Provenance: each value below was estimated by a machine-learned model emulating the named method, and none was calculated or measured. Some random noise has been added.

For Na at an interstitial site at the junction of AuAl$_2$ and Si(001) (remark: an idealized interface), the segregation energy per dopant atom at the ML-estimated r²SCAN level of theory is -0.8 eV.
In ML-estimated r²SCAN, the energy of segregation (dopant at the optimal interface site minus dopant in the semiconductor) associated with a substitutional As atom placed at the Rh$_2$Ge-on-Ge(111) interface (remark: an idealized interface) is -1.1 eV.
Question: For an extra Ni atom between lattice sites at the boundary between Ge(001) and a film of a-La$_2$O$_3$ (remark: an idealized interface; a learned potential made the glass), what is the segregation energy (final minus initial energy as the dopant leaves the semiconductor interior for the best interface site) in ML-estimated r²SCAN? Answer: -0.8 eV.
What does ML-estimated r²SCAN give for the segregation energy (dopant energy at the best interface site minus that inside the semiconductor) of Al on the Ge sublattice placed at the La$_5$Si$_3$-on-Ge(001) interface (remark: an idealized interface)? -0.5 eV.
According to ML-estimated r²SCAN, the energy of segregation (dopant at the optimal interface site minus dopant in the semiconductor) for an interstitial Pd atom at the plane of contact between TaB (relaxed from COD 2310099) and SiGe(110) (remark: an idealized interface) equals about -1.39 eV.
ML-estimated r²SCAN predicts the interfacial segregation energy (energy at the preferred interface site, taking the semiconductor interior as zero) for a single Zr interstitial at an interface site in the Hf$_4$CuSi$_4$/Si(001) stack (remark: an idealized interface) to be -2.9 eV.
What does ML-estimated r²SCAN give for the interface segregation energy (lowest-energy interface site minus semiconductor bulk site) of the ErAu/Si(111) interface with a single Ru interstitial (remark: an idealized interface)? -1.1 eV.
We report the ML-estimated r²SCAN bulk-to-interface segregation energy for P on the Si sublattice at an interface site in the Zr$_3$In/Si(001) stack (remark: an idealized interface) as -1.26 eV.
The ML-estimated r²SCAN result for the minimum segregation energy (interface minus semiconductor interior, at the most favourable site) of an interface between TaC (rock salt) and SiGe(110) containing substitutional Zn (remark: an idealized interface) is about -0.7 eV.
The table lists the ML-estimated r²SCAN segregation energy (minimum dopant energy over interface sites minus its energy within the semiconductor) for Ga occupying one Si site sitting between the a-Hf$_2$La$_2$O$_7$ film and the Si(001) surface (remark: an idealized interface; a learned potential made the glass) as about -0.2 eV.
Note on Na at an interstitial site sitting between the Hf$_5$Ga$_3$ (relaxed from COD 1523286) film and the SiGe(001) surface (remark: an idealized interface): segregation energy (minimum dopant energy over interface sites minus its energy within the semiconductor) with ML-estimated r²SCAN is -1.4 eV.
ML-estimated r²SCAN predicts the segregation energy (negative when the best interface site is more stable than a site inside the semiconductor) for the Zr interstitial at an interface site in the NiB/Ge(110) stack (remark: an idealized interface) to be -2.72 eV.
When one F atom in an interstitial position at the Ta$_3$Sn/Si(111) interface (remark: an idealized interface) is treated with ML-estimated r²SCAN, the interface segregation energy (referenced to the dopant inside the semiconductor, negative if the best interface site attracts it) is -1.0 eV.
If ML-estimated r²SCAN is used for an interface between Er and Si(110) containing P substituting for Si (remark: an idealized interface), the resulting dopant segregation energy (best interface site relative to the semiconductor interior, negative if the interface is preferred) is -1.30 eV.
If ML-estimated r²SCAN is used for O at an interstitial site at the interface of SiGe(110) with an overlayer of VIr$_3$ (remark: an idealized interface), the resulting bulk-to-interface transfer energy (dopant energy at the best interface site minus that in the semiconductor) is -0.5 eV.
ML-estimated r²SCAN | an interstitial Mo atom at the interface that Si(001) forms with a-Al$_2$Hf$_2$O$_7$ (remark: an idealized interface; a learned potential made the glass) | segregation energy (dopant energy at the best interface site minus that inside the semiconductor) | about -0.12 eV
Checked the ML-estimated r²SCAN segregation energy (negative when the best interface site is more stable than a site inside the semiconductor) for a single Al interstitial in the interfacial region of LaSi (FeB type)/Ge(001) (remark: an idealized interface) and got about -3.6 eV.
